Properties predicted by machine learning for possibly hypothetical materials (not simulated directly):

Q: What does ML-r²SCAN with HSE06 band edges give for ZrNi2Ga on CdSe(10-10) (remark: this method failed a lab check)?
A: The φ_Bn is -0.25 eV.

Task: estimate the ML-r2SCAN result for Ta15TiIr6W2 (P-4m2).
Answer: plasma energy 3.22 eV

Task: estimate the ML-r2SCAN result for the RhPb₂/InAlP₂(001) contact.
Answer: interfacial energy γ 0.60 J/m^2

Task: estimate the ML-r2SCAN result for AlCdInO₄ (010) (Imma).
Answer: specific surface energy 1.19 J/m^2

Task: estimate the ML-HSE06 result for melt-quenched amorphous As₀.₂₉Ge₀.₂₈S₀.₂₅Sb₀.₁₈ (remark: a learned potential made the glass).
Answer: predicted electronic band gap ignoring tail states 1.57 eV

Task: estimate the ML-r2SCAN result for AuZr (Cmcm).
Answer: G 42.5 GPa

Q: What does ML-r²SCAN+rVV10 with HSE06 band edges give for As on Se's site in YPSe3S (P-1) (remark: further charges may be stable)?
A: The charge-state transition level (−1/0) referenced to the VBM is 1.27 eV.

Q: What does ML-HSE06 with spin–orbit coupling give for the In₀.₃₁₂₅Al₀.₆₈₇₅As₀.₈₇₅Sb₀.₁₂₅–In₀.₇₅Al₀.₂₅As₀.₇₅P₀.₂₅ heterointerface, pseudomorphic on InP(001) (remark: this method failed a lab check)?
A: The VBM of In₀.₃₁₂₅Al₀.₆₈₇₅As₀.₈₇₅Sb₀.₁₂₅ relative to In₀.₇₅Al₀.₂₅As₀.₇₅P₀.₂₅ is 0.04 eV.

Task: estimate the ML-r²SCAN+rVV10 result for melt-quenched amorphous Ge₀.₅₁Ta₀.₃Si₀.₁₉O₂.₁₅ (remark: a learned potential made the glass).
Answer: E 63 GPa

Q: What does ML-r²SCAN+rVV10 give for AgF2 (R3c)?
A: The hole eff. mass is 3.7 m₀.

Q: What does ML-r2SCAN give for melt-quenched amorphous In₀.₄₂Bi₀.₃Ga₀.₂₂Te₀.₀₆ (remark: a learned potential made the glass)?
A: The low-frequency dielectric constant is 30.2.

Q: What does ML-r²SCAN+rVV10 give for amorphous Si55Al27La18 oxynitride with 50% N (remark: a learned potential made the glass)?
A: The E is 140 GPa.

Task: estimate the ML-r²SCAN+rVV10 result for cubic KBr(110) covered by fcc Au(111) (remark: this method failed a lab check).
Answer: work of separation 0.42 J/m^2

Q: What does ML-r²SCAN+rVV10 give for amorphous Pd90Ge10 oxide (remark: a learned potential made the glass)?
A: The ΔE_form is -0.99 eV atom⁻¹.

Q: What does ML-r2SCAN give for Ca₂NaO₆Re (P2₁/c)?
A: The static relative permittivity is 18.2.

Q: What does an ML model of the study of a defect (r²SCAN, against HSE06's band edges) give for a substitutional F impurity at the O site in dimagnesium titanate (Mg₂TiO₄) (P4₁22) (remark: further charges may be stable)?
A: The defect formation energy for a midgap Fermi level, minimized over the allowed atomic chemical potentials is -1.15 eV.